{"formula": "amorphous silicon zinc lithium aluminum oxide (Zn/(Si+Zn+Li+Al) = 0.29, Li/(Si+Zn+Li+Al) = 0.26, Al/(Si+Zn+Li+Al) = 0.12)", "xc": "ML-r2SCAN with HSE06's shift", "remark": "a learned potential made the glass; this method failed a lab check", "predicted Tauc band gap [eV]": 4.45}
{"formula": "amorphous Al61Co24Sr15 oxide", "xc": "ML-r2SCAN with HSE06's shift", "remark": "a learned potential made the glass; this method failed a lab check", "predicted Tauc band gap [eV]": 4.31}
{"formula": "amorphous silicon boron tantalum oxide (B/(Si+B+Ta) = 0.31, Ta/(Si+B+Ta) = 0.1)", "xc": "ML-r2SCAN with HSE06's shift", "remark": "a learned potential made the glass; this method failed a lab check", "predicted Tauc band gap [eV]": 5.91}
{"formula": "amorphous aluminum tellurium oxide (Al0.85Te0.15O1.575)", "xc": "ML-r2SCAN with HSE06's shift", "remark": "a learned potential made the glass; this method failed a lab check", "predicted Tauc band gap [eV]": 4.46}
{"formula": "amorphous Ge67Te33", "xc": "ML-r2SCAN with HSE06's shift", "remark": "a learned potential made the glass; this method failed a lab check", "predicted Tauc band gap [eV]": 0.33}
{"formula": "amorphous Se-Ti-Sn (15 at.% Ti and 4 at.% Sn, balance Se)", "xc": "ML-r2SCAN with HSE06's shift", "remark": "a learned potential made the glass; this method failed a lab check", "predicted Tauc band gap [eV]": 1.34}
{"formula": "amorphous barium aluminum hafnium oxide (Al/(Ba+Al+Hf) = 0.26, Hf/(Ba+Al+Hf) = 0.24)", "xc": "ML-r2SCAN with HSE06's shift", "remark": "a learned potential made the glass; this method failed a lab check", "predicted Tauc band gap [eV]": 5.06}
{"formula": "amorphous HfZrSiON (22 at.% Hf, 13.6 at.% Zr, 2.3 at.% Si, 34.8 at.% O and 27.3 at.% N)", "xc": "ML-r2SCAN with HSE06's shift", "remark": "a learned potential made the glass; this method failed a lab check", "predicted Tauc band gap [eV]": 3.27}
{"formula": "amorphous silicon zirconium yttrium oxide (Zr/(Si+Zr+Y) = 0.26, Y/(Si+Zr+Y) = 0.05)", "xc": "ML-r2SCAN with HSE06's shift", "remark": "a learned potential made the glass; this method failed a lab check", "predicted Tauc band gap [eV]": 5.90}
{"formula": "amorphous Si61Ir23Zr16 oxide", "xc": "ML-r2SCAN with HSE06's shift", "remark": "a learned potential made the glass; this method failed a lab check", "predicted Tauc band gap [eV]": 4.69}
{"formula": "amorphous Sb-As-Se-Te (25 at.% As, 23 at.% Se and 21 at.% Te, balance Sb)", "xc": "ML-r2SCAN with HSE06's shift", "remark": "a learned potential made the glass; this method failed a lab check", "predicted Tauc band gap [eV]": 0.79}
{"formula": "amorphous aluminum yttrium niobium oxide (Al0.77Y0.14Nb0.09O1.59)", "xc": "ML-r2SCAN with HSE06's shift", "remark": "a learned potential made the glass; this method failed a lab check", "predicted Tauc band gap [eV]": 4.63}
{"formula": "amorphous Ga-Te-S (34 at.% Te and 30 at.% S, balance Ga)", "xc": "ML-r2SCAN with HSE06's shift", "remark": "a learned potential made the glass; this method failed a lab check", "predicted Tauc band gap [eV]": 1.14}
{"formula": "amorphous aluminum sodium silicon zirconium oxide (Na/(Al+Na+Si+Zr) = 0.25, Si/(Al+Na+Si+Zr) = 0.18, Zr/(Al+Na+Si+Zr) = 0.1)", "xc": "ML-r2SCAN with HSE06's shift", "remark": "a learned potential made the glass; this method failed a lab check", "predicted Tauc band gap [eV]": 5.79}
{"formula": "amorphous Se-W-Sb (37 at.% W and 25 at.% Sb, balance Se)", "xc": "ML-r2SCAN with HSE06's shift", "remark": "a learned potential made the glass; this method failed a lab check", "predicted Tauc band gap [eV]": 1.63}
{"formula": "amorphous lanthanum tellurium oxide (La0.92Te0.08O1.54)", "xc": "ML-r2SCAN with HSE06's shift", "remark": "a learned potential made the glass; this method failed a lab check", "predicted Tauc band gap [eV]": 4.21}